Properties predicted by machine learning for possibly hypothetical materials (not calculations).

amorphous Al59P21Ca20 oxide
functional: ML-r2SCAN+rVV10
remark: a learned potential made the glass
formation energy E_f: -3.12 eV per atom

Hf–Zr–Al–Te–O glass (20.2 at.% Hf, 6.2 at.% Zr, 5.5 at.% Al, 2.4 at.% Te and 65.8 at.% O)
functional: ML-r2SCAN+rVV10
remark: a learned potential made the glass
formation energy E_f: -3.47 eV per atom

amorphous Sn49In23Nb14Zn14 oxide
functional: ML-r2SCAN+rVV10
remark: a learned potential made the glass
formation energy E_f: -1.93 eV per atom

Ca–Si–Ga–O glass (37.5 at.% Ca, 6 at.% Si, 2.8 at.% Ga and 53.7 at.% O)
functional: ML-r2SCAN+rVV10
remark: a learned potential made the glass
formation energy E_f: -3.08 eV per atom

Si–Al–Ca–O–N glass (19.5 at.% Si, 14 at.% Al, 8.9 at.% Ca, 34.5 at.% O and 23 at.% N)
functional: ML-r2SCAN+rVV10
remark: a learned potential made the glass
formation energy E_f: -2.37 eV per atom

Ge–Ga–Al–O glass (18.5 at.% Ge, 12 at.% Ga, 5.8 at.% Al and 63.7 at.% O)
functional: ML-r2SCAN+rVV10
remark: a learned potential made the glass
formation energy E_f: -1.99 eV per atom

GeSbTeSe glass (atomic ratio Ge:Sb:Te:Se = 43:9:20:28)
functional: ML-r2SCAN+rVV10
remark: a learned potential made the glass
formation energy E_f: -0.03 eV per atom

amorphous Si71Pb18Y11 oxide
functional: ML-r2SCAN+rVV10
remark: a learned potential made the glass
formation energy E_f: -2.86 eV per atom